Crystal	Method	Remark	Estimated Eg (Tauc) [eV]
amorphous Zn49Te24W14Sn13 oxide	ML-r2SCAN with HSE06's shift	a learned potential made the glass; this method failed a lab check	3.68
amorphous germanium-antimony-tellurium-selenium (26 at.% Ge, 8 at.% Sb, 59 at.% Te and 7 at.% Se)	ML-r2SCAN with HSE06's shift	a learned potential made the glass; this method failed a lab check	0.59
silver-arsenic-phosphorus glass (71 at.% Ag, 11 at.% As and 18 at.% P)	ML-r2SCAN with HSE06's shift	a learned potential made the glass; this method failed a lab check	1.43
amorphous Si₃₄.₂La₁.₄O₅₂.₂N₁₂.₂	ML-r2SCAN with HSE06's shift	a learned potential made the glass; this method failed a lab check	5.70
amorphous Hf₂₅.₃Al₈.₆Zr₅.₁O₃₆N₂₅	ML-r2SCAN with HSE06's shift	a learned potential made the glass; this method failed a lab check	3.47
amorphous Nb₂₁.₄Al₇.₉B₂.₂O₆₈.₆	ML-r2SCAN with HSE06's shift	a learned potential made the glass; this method failed a lab check	4.28
amorphous Hf50Al23La20Si7 oxide	ML-r2SCAN with HSE06's shift	a learned potential made the glass; this method failed a lab check	5.73
glassy La0.76Ti0.24O1.62	ML-r2SCAN with HSE06's shift	a learned potential made the glass; this method failed a lab check	4.69
amorphous Ge50Sb12As15Te23	ML-r2SCAN with HSE06's shift	a learned potential made the glass; this method failed a lab check	0.31
amorphous Hf₂₄.₂Si₇.₇Al₁.₇O₆₆.₄	ML-r2SCAN with HSE06's shift	a learned potential made the glass; this method failed a lab check	5.70
amorphous Si83Al17 oxynitride with 89% N	ML-r2SCAN with HSE06's shift	a learned potential made the glass; this method failed a lab check	4.67
amorphous Al55Zr15P15Sr15 oxide	ML-r2SCAN with HSE06's shift	a learned potential made the glass; this method failed a lab check	5.80
amorphous Ta₂₇.₅Sc₁.₄O₇₁	ML-r2SCAN with HSE06's shift	a learned potential made the glass; this method failed a lab check	4.67
amorphous Al68Ba28Si4 oxynitride with 49% N	ML-r2SCAN with HSE06's shift	a learned potential made the glass; this method failed a lab check	3.55
amorphous Sc44Hf29Al27 oxide	ML-r2SCAN with HSE06's shift	a learned potential made the glass; this method failed a lab check	5.57
amorphous Hf₂₁.₇Zr₆Ti₅.₇O₆₆.₇	ML-r2SCAN with HSE06's shift	a learned potential made the glass; this method failed a lab check	4.37
amorphous Al₁₄.₃Nb₁₀.₅Ti₉.₂O₆₆	ML-r2SCAN with HSE06's shift	a learned potential made the glass; this method failed a lab check	4.22
amorphous calcium-antimony-tellurium-sulfur (14 at.% Ca, 18 at.% Sb, 19 at.% Te and 49 at.% S)	ML-r2SCAN with HSE06's shift	a learned potential made the glass; this method failed a lab check	1.36
amorphous Si₂₈.₄Nb₄.₂O₆₇.₄	ML-r2SCAN with HSE06's shift	a learned potential made the glass; this method failed a lab check	5.19
amorphous antimony-phosphorus-selenium (26 at.% Sb, 37 at.% P and 37 at.% Se)	ML-r2SCAN with HSE06's shift	a learned potential made the glass; this method failed a lab check	0.92
amorphous silicon-tellurium-selenium-sulfur (19 at.% Si, 25 at.% Te, 29 at.% Se and 27 at.% S)	ML-r2SCAN with HSE06's shift	a learned potential made the glass; this method failed a lab check	1.12
amorphous indium-gallium-germanium-tellurium (8 at.% In, 4 at.% Ga, 21 at.% Ge and 67 at.% Te)	ML-r2SCAN with HSE06's shift	a learned potential made the glass; this method failed a lab check	0.59
amorphous Bi₃₂.₄Al₇.₆O₆₀	ML-r2SCAN with HSE06's shift	a learned potential made the glass; this method failed a lab check	3.14
amorphous Al₁₀.₆Sn₁₀.₃In₉.₅Si₆.₂O₆₃.₃	ML-r2SCAN with HSE06's shift	a learned potential made the glass; this method failed a lab check	3.22